Approximate values from a learned model for possibly hypothetical materials

Calculations on Cd0.3125Mg0.6875S/AlP on GaAs(110) with ML-HSE06 + spin-orbit coupling yield a predicted band gap E_g of Cd0.3125Mg0.6875S of 3.47 eV.
Calculations on an In0.75Al0.0625Ga0.1875As/Cd0.5625Mg0.4375S0.5Se0.5 heterostructure grown on Hg0.0625Cd0.9375S(001) with ML-HSE06 + spin-orbit coupling yield a predicted band gap E_g of In0.75Al0.0625Ga0.1875As of 0.58 eV.
Calculations on an Al0.875Ga0.125As0.0625Sb0.9375/In0.25Al0.75As0.125Sb0.875 heterostructure grown on AlP(001) with ML-HSE06 + spin-orbit coupling yield a predicted band gap E_g of Al0.875Ga0.125As0.0625Sb0.9375 of 0.504 eV.
With ML-HSE06 + spin-orbit coupling, we obtain for In0.75Al0.25As0.875Sb0.125/AlAs0.0625Sb0.9375 on AlSb(110) a predicted band gap E_g of In0.75Al0.25As0.875Sb0.125 of 0.347 eV.
Calculations on an InxGa1−xAs (x = 0.3125)/In0.4375Al0.125Ga0.4375As heterostructure grown on InP(001) with ML-HSE06 + spin-orbit coupling yield a predicted band gap E_g of In0.3125Ga0.6875As of 0.59 eV.
Calculations on an InxGa1−xAs (x = 0.25)/InxAl1−xP (x = 0.5) heterostructure grown on Al0.9375Ga0.0625As(001) with ML-HSE06 + spin-orbit coupling yield a predicted band gap E_g of In0.25Ga0.75As of 0.95 eV.
Calculations on an AlP/In0.125Al0.375Ga0.5P heterostructure grown on GaP(110) with ML-HSE06 + spin-orbit coupling yield a predicted band gap E_g of AlP of 2.22 eV.
Calculations on a GaAs1−xSbx (x = 0.75)/ZnTe heterostructure grown on GaSb(001) with ML-HSE06 + spin-orbit coupling yield a predicted band gap E_g of GaAs0.25Sb0.75 of 0.361 eV.
Calculations on an AlP1−xSbx (x = 0.3125)/CdxMg1−xSe (x = 0.6875) heterostructure grown on Zn0.125Cd0.875Se(001) with ML-HSE06 + spin-orbit coupling yield a predicted band gap E_g of AlP0.6875Sb0.3125 of 1.03 eV.
Calculations on Zn0.8125Cd0.1875S0.4375Se0.5625/AlP on GaAs(001) with ML-HSE06 + spin-orbit coupling yield a predicted band gap E_g of Zn0.8125Cd0.1875S0.4375Se0.5625 of 2.34 eV.
Calculations on an AlxGa1−xN (x = 0.1875)/In0.0625Al0.375Ga0.5625N heterostructure grown on ZnO(0001) with ML-HSE06 + spin-orbit coupling yield a predicted band gap E_g of Al0.1875Ga0.8125N of 3.32 eV.
Calculations on an InAs/GaAs heterostructure grown on InP(001) with ML-HSE06 + spin-orbit coupling yield a predicted band gap E_g of InAs of 0.325 eV.
Calculations on Al0.25Ga0.75As0.1875Sb0.8125/AlAs on GaAs(001) with ML-HSE06 + spin-orbit coupling yield a predicted band gap E_g of Al0.25Ga0.75As0.1875Sb0.8125 of 0.70 eV.
With ML-HSE06 + spin-orbit coupling, we obtain for a GaAs1−xPx (x = 0.3125)/In0.375Al0.4375Ga0.1875P heterostructure grown on AlAs0.5625Sb0.4375(001) a predicted band gap E_g of GaAs0.6875P0.3125 of 0.76 eV.
With ML-HSE06 + spin-orbit coupling, we obtain for an InxGa1−xAs (x = 0.375)/AlAs1−xPx (x = 0.875) heterostructure grown on GaAs(001) a predicted band gap E_g of In0.375Ga0.625As of 0.82 eV.
With ML-HSE06 + spin-orbit coupling, we obtain for an AlxGa1−xAs (x = 0.625)/AlAs heterostructure grown on GaAs(110) a predicted band gap E_g of Al0.625Ga0.375As of 1.97 eV.